formula  method  remark  Schottky barrier to the conduction band [eV]
P-3m1 Sb2Te(0001) on Pmn21 Cu2HgSiS4(010)  ML-r2SCAN+rVV10 with HSE06 band edges  this method failed a lab check  0.44
tetragonal silver aluminum sulfide (101) with a bcc molybdenum(110) overlayer  ML-r2SCAN+rVV10 with HSE06 band edges  this method failed a lab check  1.18
tetragonal InGaSb<sub>2</sub>(100) [zincblende (110)] with a cubic titanium nitride (100) overlayer  ML-r2SCAN+rVV10 with HSE06 band edges  this method failed a lab check  0.13
half-Heusler TaRuSb(110) with a fcc silver(111) overlayer  ML-r2SCAN+rVV10 with HSE06 band edges  this method failed a lab check  0.67
orthorhombic germanium monosulfide (100) with a fcc platinum(110) overlayer  ML-r2SCAN+rVV10 with HSE06 band edges  this method failed a lab check  0.81
hexagonal cadmium sulfide (10-10) with a hexagonal AuSn(0001) overlayer  ML-r2SCAN+rVV10 with HSE06 band edges  this method failed a lab check  0.49
rhombohedral SmSI(0001) with a cubic Sc<sub>3</sub>InN(100) overlayer  ML-r2SCAN+rVV10 with HSE06 band edges  this method failed a lab check; 4f levels left out  0.36
Fm-3m Co2FeAl(110) on R-3c LaAlO3(01-12), fit 3  ML-r2SCAN+rVV10 with HSE06 band edges  this method failed a lab check  2.40
cubic beryllium sulfide (110) with a cubic calcium(111) overlayer  ML-r2SCAN+rVV10 with HSE06 band edges  this method failed a lab check  0.94
P63/mcm Mn5Ge3(0001) on I41/a ZrGeO4(001)  ML-r2SCAN+rVV10 with HSE06 band edges  this method failed a lab check  1.09
orthorhombic GeAsSe(001) with a hexagonal titanium monoselenide (10-10) overlayer  ML-r2SCAN+rVV10 with HSE06 band edges  this method failed a lab check  0.64
trigonal titanium disulfide (0001) with a hexagonal LaZn<sub>5</sub>(0001) overlayer  ML-r2SCAN+rVV10 with HSE06 band edges  this method failed a lab check  0.22
cubic gallium antimonide (100) with a tetragonal tantalum arsenide (001) overlayer  ML-r2SCAN+rVV10 with HSE06 band edges  this method failed a lab check  0.63
cubic ceria(110) with a cubic scandium monoselenide (100) overlayer  ML-r2SCAN+rVV10 with HSE06 band edges  this method failed a lab check  0.73
orthorhombic bismuth metasilicate (110) with a tetragonal yttrium disilicide (001) overlayer  ML-r2SCAN+rVV10 with HSE06 band edges  this method failed a lab check  0.85
hexagonal boron nitride (0001) with an orthorhombic platinum silicide (011) overlayer  ML-r2SCAN+rVV10 with HSE06 band edges  this method failed a lab check  3.14